Compound  Symmetry  Functional  Conduction spin splitting coefficient α [eV Å]
C₆H₁₂N₂S₄  Pmm2  ML-r²SCAN with spin–orbit coupling  0.0545
K₅Sb₂H₁₀Br  R-3  ML-r²SCAN with spin–orbit coupling  0.0000
LiAs(SeO4)2  C2/m  ML-r²SCAN with spin–orbit coupling  0.0000
K3Na2TlCl6  C2/m  ML-r²SCAN with spin–orbit coupling  0.0000
Li₄Y₃AsSe₈  R-3m  ML-r²SCAN with spin–orbit coupling  0.0000
CsSc(SnO₃)₂  C2/c  ML-r²SCAN with spin–orbit coupling  0.0000
Nd₃Ag₃IrCl₁₅  C2/m  ML-r²SCAN with spin–orbit coupling  0.0000
AgBiSnO3  P21/m  ML-r²SCAN with spin–orbit coupling  0.0000
Sn₂As₂O₅  P-3m1  ML-r²SCAN with spin–orbit coupling  0.0000
BaSe2  C2/c  ML-r²SCAN with spin–orbit coupling  0.0000
Ag₂ZnGeTe₂Se₂  C2  ML-r²SCAN with spin–orbit coupling  0.8575
BaY2H2W2O12  P-1  ML-r²SCAN with spin–orbit coupling  0.0000